Estimated by a model fitted to DFT

1. monoclinic HfO2, Re_Hf-V_O pair: estimated HSE06 energy released by the reaction Re_Hf(-2) + v_O(-1) → Re_Hf–v_O(-3) 1.67 eV
2. β-Si3N4, P_N-S_N complex: ML-HSE06 pair binding energy (P_N(0) + S_N(-1) → P_N–S_N(-1)) 0.53 eV
3. wurtzite ZnO [P63mc], Br on O's site next to Cu on Zn's site: ML-predicted HSE06 pair binding energy for a Fermi level at mid-gap 0.37 eV
4. wurtzite GaN, C on Ga's site next to interstitial Ga: estimated HSE06 Fermi-level-dependent binding energy at the valence band's top 1 eV
5. bixbyite Y2O3, nearest-neighbor pair of Cl at an O site and Cl at an O site: ML-estimated HSE06 energy gain upon Cl_O(+1) + Cl_O(+3) → Cl_O–Cl_O(+4) -0.16 eV
6. InGaZnO4 [P2/m], first-neighbour pair formed by the N_i defect and Ag at a site normally held by In, an ordered alloy: surrogate HSE06 binding energy when E_F lies at mid-gap 2.03 eV
7. cubic BN, nearest-neighbor pair of Sc in place of one B atom and a Na_B substitution: ML-estimated HSE06 binding energy (positive if they attract) (Na_B(+1) + Sc_B(0) → Na_B–Sc_B(+1)) 1.01 eV
8. β-Ga2O3, interstitial C next to interstitial Li: estimated HSE06 binding energy (positive if they attract) (C_i(+1) + Li_i(+1) → C_i–Li_i(+2)) -0.24 eV
9. hexagonal La2O3 [P-3m1], substitutional C on the O site next to the Li interstitial: surrogate HSE06 pair binding energy (C_O(-1) + Li_i(+1) → C_O–Li_i(0)) 0.39 eV
10. CaF2 [Fm-3m], substitutional arsenic on the fluorine sublattice next to cadmium on the calcium site: ML-HSE06 energy lowering upon pairing, As_F(-1) + Cd_Ca(0) → As_F–Cd_Ca(-1) 1.18 eV
11. SiGe, ordered as zinc blende (the real alloy is random), single Cu interstitial next to substitutional Zr on the Ge site: surrogate HSE06 binding energy (positive if they attract) (Fermi level at the valence band's top) 0.34 eV
12. α-quartz SiO2 [P3221], rhenium replacing a silicon atom beside boron at a silicon site: ML-predicted HSE06 E_B (neutral) 3.84 eV
13. sinoite (Si2N2O), F_N substitutional defect immediately neighbouring one Sn atom in place of a host Si atom: ML-HSE06 binding energy (positive if they attract) (F_N(+2) + Sn_Si(0) → F_N–Sn_Si(+2)) 0.56 eV
14. HfZrO4 [Pc], Ca on the Hf sublattice with F at an interstitial site as its nearest neighbour, an ordered alloy: ML-predicted HSE06 binding energy (positive if they attract) (Ca_Hf(0) + F_i(0) → Ca_Hf–F_i(0)) 1.39 eV
15. zinc-blende GaP, Mg on Ga's site next to interstitial C: ML-HSE06 binding energy for all-neutral constituents 1.48 eV
16. diamond-cubic Ge [Fd-3m], complex of the Sn-on-Ge substitution and the N_i defect at nearest-neighbour separation: estimated HSE06 binding energy of the pair in charge state +1 0.22 eV